{"formula": "trigonal Bi2Pr4Te9", "sg": "P3, no. 143", "case": "at T = 300 K", "xc": "ML-r2SCAN+rVV10", "lattice thermal diffusivity [mm²/s]": 0.59}